Machine-learning estimates, not calculations

Compound & Method & Remark & Result \\
\hline
cubic HoTe(100)/cubic AlP(100) & ML-predicted r2SCAN+rVV10 & this method failed a lab check: work of separation & work of separation (WoS) 1.22 J/m2 \\
R3c BiAlO3(11-20) on R-3m CaCN2(01-12) & ML-predicted r2SCAN+rVV10 & - & work of separation (WoS) 1.36 J/m2 \\
hexagonal MoS$_{2}$(0001)/rosiaite-type PbSb$_{2}$O$_{6}$(11-20) & ML-predicted r2SCAN+rVV10 & - & work of separation (WoS) 0.29 J/m2 \\
TiSi$_{2}$(021) [Cmcm]/cubic NiAl(110) & ML-predicted r2SCAN+rVV10 & - & work of separation (WoS) 2.57 J/m2 \\
face-centered cubic Au(100)/hexagonal NbN(10-11) & ML-predicted r2SCAN+rVV10 & - & work of separation (WoS) 3.32 J/m2 \\
tetragonal Mo$_{2}$N(001)/cubic perovskite RbCaF$_{3}$(100) & ML-predicted r2SCAN+rVV10 & this method failed a lab check: work of separation & work of separation (WoS) 1.4 J/m2 \\
tetragonal WSi$_{2}$(001)/tetragonal FePd(001) & ML-predicted r2SCAN+rVV10 & - & work of separation (WoS) 4.43 J/m2 \\
Fm-3m Co2MnGe(111) on C2/m NbAs2(20-1) & ML-predicted r2SCAN+rVV10 & - & work of separation (WoS) 3.21 J/m2 \\
hexagonal Re(0001)/orthorhombic K$_{2}$SO$_{4}$(001) & ML-predicted r2SCAN+rVV10 & this method failed a lab check: work of separation & work of separation (WoS) 0.51 J/m2 \\
tetragonal Sn(101)/rhombohedral NdAlO$_{3}$(0001) & ML-predicted r2SCAN+rVV10 & this method failed a lab check: work of separation & work of separation (WoS) 0.68 J/m2 \\
Pu2C3-type Y$_{2}$C$_{3}$(100)/hexagonal YB$_{2}$(11-20) & ML-predicted r2SCAN+rVV10 & - & work of separation (WoS) 1.75 J/m2 \\
Os(0001) on TiO2(001) (anatase structure) & ML-predicted r2SCAN+rVV10 & this method failed a lab check: a work of adhesion's change between two substrates & interfacial cleavage energy 1.55 J/m2 \\